Predictions of a model fitted to DFT (not calculations)

When a-Mg0.32Si0.32Al0.3Ti0.06O0.914N0.411 is calculated with ML-r²SCAN (remark: a learned potential made the glass), the form. energy is -2.37 eV/atom. We ran ML-r²SCAN+rVV10 with HSE06 band edges on the CdSe(110) [F-43m]/HfZrO4(101) [P-1] [baddeleyite (-101)] interface and found that its valence band lineup (film measured from the substrate) is 1.83 eV.